Approximate values: calculated results with some random noise added.

For reference, the approximate HSE06 hybrid DFT bulk-to-interface segregation energy ΔE_seg (In0.25Ga0.75N bulk reference) for Sb in place of N at the interface of In0.25Ga0.75N on GaN(0001) (2.85×10¹⁴ per cm²) is -0.12 eV.
For the bulk-to-interface segregation energy ΔE_seg (Al0.5Ga0.5As bulk reference) for Al0.5Ga0.5As on (001) GaAs with P substitution for As at the interface (1.56×10¹⁴ atoms/cm²), the approximate HSE06 hybrid DFT value is -0.09 eV.
Checked the approximate r2SCAN meta-GGA bulk-to-interface segregation energy ΔE_seg (GaN bulk reference) for Sn_Al or Sn_Ga at the Al0.25Ga0.75N/GaN(0001) interface (0.95×10¹⁴ atoms/cm²) and got about 0.07 eV.
With approximate r2SCAN meta-GGA, the bulk-to-interface segregation energy ΔE_seg (Al0.25Ga0.75As bulk reference) for Cd_Al or Cd_Ga at the Al0.25Ga0.75As/GaAs(001) interface (0.78×10¹⁴ atoms/cm²) is -0.1 eV.
Entry for tin occupying Ge or Si lattice sites at the interface of Si0.75Ge0.25 on (001)-oriented silicon (0.42×10¹⁴ atoms/cm²) (remark: the alloy is an ordered stand-in): approximate r2SCAN meta-GGA bulk-to-interface segregation energy ΔE_seg (Si0.75Ge0.25 bulk reference) = about 0.05 eV.
The approximate r2SCAN meta-GGA segregation energy relative to bulk silicon for C replacing Ge or Si at the interface between Ge and the Si(110) substrate (1.59×10¹⁴ atoms/cm²) is -0.07 eV.
